Pm-3m KMgF3(100) on P42/nmc HfO2(101) / ML-r²SCAN+rVV10 with HSE06 band edges / hole barrier from the film into the substrate -1.92 eV
GaP (100)/t-HfO2 (100) interface, lattice match 2 / ML-r²SCAN+rVV10 with HSE06 band edges / hole barrier from the film into the substrate 3.47 eV
HfSe3 (001)/InP (100) interface / ML-r²SCAN+rVV10 with HSE06 band edges / hole barrier from the film into the substrate -0.36 eV
Sb2AsS2 (20-1)/CaPdF6 (11-20) interface, lattice match 3 / ML-r²SCAN+rVV10 with HSE06 band edges / hole barrier from the film into the substrate 3.51 eV
TlAgTe (001)/TaON (100) interface / ML-r²SCAN+rVV10 with HSE06 band edges / hole barrier from the film into the substrate 2.44 eV
Pr2O2Se (0001)/ThO2 (111) interface / ML-r²SCAN+rVV10 with HSE06 band edges (remark: 4f levels left out) / hole barrier from the film into the substrate 1.82 eV
Sb2Se3 (100)/BaSnO3 (110) interface / ML-r²SCAN+rVV10 with HSE06 band edges / hole barrier from the film into the substrate 2.08 eV
CaSc2O4 (001)/SiGe (110) interface / ML-r²SCAN+rVV10 with HSE06 band edges / hole barrier from the film into the substrate -3.82 eV
Zn2PN3 (100)/ScVO4 (101) interface / ML-r²SCAN+rVV10 with HSE06 band edges / hole barrier from the film into the substrate 2.00 eV
Ba2ZnN2 (001)/Cu2ZnSnS4 (001) interface, lattice match 2 / ML-r²SCAN+rVV10 with HSE06 band edges / hole barrier from the film into the substrate 0.46 eV
LiNbO2 (0001)/SnO2 (100) interface, lattice match 2 / ML-r²SCAN+rVV10 with HSE06 band edges / hole barrier from the film into the substrate 3.31 eV
ZrS2 (0001)/OsAs2 (101) interface / ML-r²SCAN+rVV10 with HSE06 band edges / hole barrier from the film into the substrate -0.84 eV
F-43m AlP(110) on I-4 Cu2ZnSnS4(001), fit 2 / ML-r²SCAN+rVV10 with HSE06 band edges / hole barrier from the film into the substrate -0.46 eV
tetragonal GeO2 (100)/cubic CdS (110) interface / ML-r²SCAN+rVV10 with HSE06 band edges / hole barrier from the film into the substrate -2.15 eV
GeSe (100)/Li3TaO4 (001) interface / ML-r²SCAN+rVV10 with HSE06 band edges / hole barrier from the film into the substrate 3.20 eV
Ba2OTe (001)/AgScSe2 (10-10) interface / ML-r²SCAN+rVV10 with HSE06 band edges / hole barrier from the film into the substrate 0.17 eV